Machine-learning estimates, not calculations

Ru (10-10)/CdP2 (100) stack by ML-predicted r2SCAN+rVV10 (remark: this method failed a lab check: work of separation) => work of separation 2.58 J/m²
interface between Fe (110) and HfO2 (101) (tetragonal zirconia type) by ML-predicted r2SCAN+rVV10 (remark: this method failed a lab check: a work of adhesion's change between two substrates) => work of separation 1.75 J/m²